This document contains no calculations or measurements, only machine-learned estimates of what each named method would give. Some random noise has been added.

What does surrogate r²SCAN give for the bulk-to-interface transfer energy (dopant energy at the best interface site minus that in the semiconductor) of interstitial tungsten in the interfacial region of TaS2/Si(001) (remark: an idealized interface)? -1.8 eV.
Evaluating the relaxed separation work for Ru(0001) deposited over 3.3 boron atoms per square nanometre on C-terminated W2C(110) (ζ-Fe2N type) (remark: not checked against measurements) with surrogate r²SCAN gives 3.6 J m⁻².
If surrogate HSE is used for a gold–selenium defect pair (Au_Ge–Se_Ge) in α-germanium, the resulting binding energy of the complex for neutral defects (positive = bound) is 2.1 eV.
In surrogate HSE, the binding energy of the complex (neutral defects, isolated defects minus complex) associated with Mn on Ge's site next to Ru on Si's site in zinc-blende SiGe (F-43m, an ordered alloy) is about 1.42 eV.
Surrogate r2SCAN+rVV10 | an overlayer of Nb(110) on HfSi2(111) (C49 type) with 7.0 atoms/nm² of sulfur at the buried interface (remark: this method has passed no lab check, and failed one on pairs that react) | relaxed adhesion energy (work per area to split the interface, minimized over which surface keeps the impurity) | about 0.9 J m⁻²
The entry for Co$_{i}$-Sc$_{Ge}$ in zinc-blende SiGe (alloy with ordered site occupancy) records the surrogate HSE complex binding energy (neutral defects, positive if bound) as 2.3 eV.
Evaluating the segregation energy (minimum dopant energy over interface sites minus its energy within the semiconductor) for the boron-on-Ge substitution sitting between the Sn (white tin) film and the Ge(111) surface (remark: an idealized interface) with surrogate r²SCAN gives -0.3 eV.
Surrogate HSE | the Au_i–Te_Si center in diamond cubic Si | Eb (positive if bound) for neutral defects | about 0.5 eV
